Approximate values from a learned model for possibly hypothetical materials (not simulated directly):

ML-r2SCAN run on cubic Al20Cr2Y [Fd-3m] (remark: without LO-TO splitting) finished: top zone-centre optical mode = 417 cm^-1
ML-r2SCAN run on trigonal barium zinc oxide [P3m1] (remark: without LO-TO splitting) finished: top zone-centre optical mode = 569 cm^-1
ML-r2SCAN run on monoclinic F7LaSn [P21/c] (remark: without LO-TO splitting) finished: top zone-centre optical mode = 621 cm^-1
ML-r2SCAN run on monoclinic Li4O6PtTi [Cc] (remark: without LO-TO splitting) finished: top zone-centre optical mode = 688 cm^-1
ML-r²SCAN+rVV10 run on trigonal KO8P2Ta [P-3] (remark: without LO-TO splitting) finished: top zone-centre optical mode = 1261 cm^-1
ML-r²SCAN+rVV10 run on monoclinic B11PSi2 [Cm] (remark: without LO-TO splitting) finished: top zone-centre optical mode = 1019 cm^-1
ML-r2SCAN run on tetragonal Au2CuTaTe4 [P-42c] (remark: without LO-TO splitting) finished: top zone-centre optical mode = 206 cm^-1
ML-r2SCAN run on monoclinic LiSbTe2 [C2/c] (remark: without LO-TO splitting) finished: top zone-centre optical mode = 206 cm^-1
ML-r²SCAN+U run on monoclinic AlS8VW2 [P2/c] (remark: without LO-TO splitting) finished: top zone-centre optical mode = 468 cm^-1
ML-HSE06 run on rhombohedral Mn2O6TeTi [R3] (remark: without LO-TO splitting) finished: top zone-centre optical mode = 758 cm^-1
ML-r²SCAN+rVV10 run on Ti2NbO5N [P21/c] (remark: without LO-TO splitting) finished: top zone-centre optical mode = 871 cm^-1
ML-r²SCAN+U run on cubic Cs2I6U [Fm-3m] (remark: without LO-TO splitting) finished: top zone-centre optical mode = 157 cm^-1
ML-r2SCAN run on rhombohedral thallium hexafluorogermanate [R-3m] (remark: without LO-TO splitting) finished: top zone-centre optical mode = 612 cm^-1
ML-r2SCAN run on orthorhombic B2O6PrSr [Pmc21] (remark: without LO-TO splitting) finished: top zone-centre optical mode = 1350 cm^-1
ML-r²SCANh run on monoclinic Ca3Ce2N6Th [C2/m] (remark: without LO-TO splitting) finished: top zone-centre optical mode = 560 cm^-1
ML-r2SCAN run on hexagonal barium monoselenide [P63/mmc] (remark: without LO-TO splitting) finished: top zone-centre optical mode = 148 cm^-1
ML-r2SCAN run on trigonal MgO12S4Sr3 [P-3] (remark: without LO-TO splitting) finished: top zone-centre optical mode = 1076 cm^-1
ML-r2SCAN run on Tb3Mg2CuS6 [Pmma] (remark: without LO-TO splitting) finished: top zone-centre optical mode = 353 cm^-1
ML-HSEsol run on tetragonal Ba2ClSb [I41/amd] (remark: without LO-TO splitting) finished: top zone-centre optical mode = 144 cm^-1
ML-r²SCAN+rVV10 run on orthorhombic Cl5LiRb2Sr [Cmc21] (remark: without LO-TO splitting) finished: top zone-centre optical mode = 396 cm^-1
ML-r2SCAN run on orthorhombic Al6In12Ni4O33Sn2 [Pnnm] (remark: without LO-TO splitting) finished: top zone-centre optical mode = 808 cm^-1
ML-r²SCAN+rVV10 run on tetragonal Bi2Mg2Rb2Se8Sn [P4/nmm] (remark: without LO-TO splitting) finished: top zone-centre optical mode = 306 cm^-1
ML-r2SCAN run on LiTaSiO5 [C2/c] (remark: without LO-TO splitting) finished: top zone-centre optical mode = 1060 cm^-1
ML-r²SCAN+rVV10 run on Hf2AlGa3Se10 [Pmn21] (remark: without LO-TO splitting) finished: top zone-centre optical mode = 385 cm^-1
ML-r2SCAN run on monoclinic Ag3Au6Ba25PtSi [Cm] (remark: without LO-TO splitting) finished: top zone-centre optical mode = 134 cm^-1
ML-r2SCAN run on hexagonal InPdY [P-62m] (remark: without LO-TO splitting) finished: top zone-centre optical mode = 177 cm^-1
ML-r²SCAN+rVV10 run on rhombohedral Cd4HgS5 [R3m] (remark: without LO-TO splitting) finished: top zone-centre optical mode = 308 cm^-1
ML-r2SCAN run on rhombohedral Ag3Ca2Mn6Sn2Zn6 [R3m] (remark: without LO-TO splitting) finished: top zone-centre optical mode = 237 cm^-1
ML-r2SCAN run on orthorhombic AsRuSn [Pmn21] (remark: without LO-TO splitting) finished: top zone-centre optical mode = 260 cm^-1
ML-r2SCAN run on monoclinic Ru2Si2Y [C2/m] (remark: without LO-TO splitting) finished: top zone-centre optical mode = 436 cm^-1
ML-r²SCAN+rVV10 run on orthorhombic Ba3P4Sc2 [Pnma] (remark: without LO-TO splitting) finished: top zone-centre optical mode = 372 cm^-1
ML-r²SCAN+rVV10 run on rhombohedral Gd2GeI2 [R-3m] (remark: without LO-TO splitting) finished: top zone-centre optical mode = 192 cm^-1